crystal & space group & functional & enthalpy of formation [eV per atom] \\
\hline
tetragonal Ge$_2$InP$_4$PdSb$_2$ & I4/mmm, #139 & ML-r2SCAN+rVV10 & -0.07 \\
monoclinic strontium zinc platinum oxide Sr$_2$ZnPtO$_6$ & C2/m, #12 & ML-r2SCAN & -1.81 \\
orthorhombic zinc tantalum oxide ZnTa$_2$O$_5$ & Pmmm, #47 & ML-r2SCAN & -2.51 \\
monoclinic silver yttrium oxide Ag$_5$Y$_3$O$_8$ & C2/m, #12 & ML-r2SCAN+U & -1.91 \\